Machine-learning estimates, not calculations

Q: What does surrogate r2SCAN+rVV10 give for a film of Ti(0001) on ZnWO4(010) (wolframite structure) (remark: this method failed a lab check: a work of adhesion's change between two substrates)?
A: The work of separation is 3.6 J m-2.

Task: estimate the surrogate r2SCAN+rVV10 result for a film of Pt2Si(101) on PbTe(111) (remark: this method failed a lab check: work of separation).
Answer: work of separation 1.1 J m-2

Q: What does surrogate r2SCAN+rVV10 give for a film of ZrNi3(10-10) on Cr3C(001)?
A: The work of separation is 4.9 J m-2.

Task: estimate the surrogate r2SCAN+rVV10 result for a film of CaCO3(0001) on MoSe2(0001).
Answer: work of separation 0.3 J m-2

Task: estimate the surrogate r2SCAN+rVV10 result for a film of Pt(001) on SiC(110) (zinc blende structure) (remark: this method failed its lab check).
Answer: work of separation 3.9 J m-2

Task: estimate the surrogate r2SCAN+rVV10 result for a film of Ru5Si3(100) on Ca2Sn(001) (remark: this method failed a lab check: work of separation).
Answer: work of separation 2.5 J m-2

Task: estimate the surrogate r2SCAN+rVV10 result for a film of V3B4(001) on Co2MnGa(110).
Answer: work of separation 4.8 J m-2

Task: estimate the surrogate r2SCAN+rVV10 result for a film of HfC(100) on Ni3Sn4(20-1).
Answer: work of separation 1.7 J m-2

Q: What does surrogate r2SCAN+rVV10 give for a film of Ca(100) on Rb2Te(110) (remark: this method failed a lab check: work of separation)?
A: The work of separation is 0.4 J m-2.

Q: What does surrogate r2SCAN+rVV10 give for a film of V(100) on Na2PtO2(011) (remark: this method failed a lab check: work of separation)?
A: The work of separation is 1.1 J m-2.

Q: What does surrogate r2SCAN+rVV10 give for a film of LuRh2(110) on HoHg(110)?
A: The work of separation is 3.3 J m-2.

Task: estimate the surrogate r2SCAN+rVV10 result for a film of Pd4S(100) on ZnAl2O4(111) (remark: this method failed a lab check: work of separation).
Answer: work of separation 2.6 J m-2